At the ML-DFT-r2SCAN level, tetragonal LaTiCoBSe (I4mm) shows a cohesive energy (E_coh) of 5.28 eV per atom. According to ML-r²SCAN+rVV10, monoclinic CuZnInAl3S3 (C2/m) has a cohesive energy (E_coh) of 3.84 eV per atom.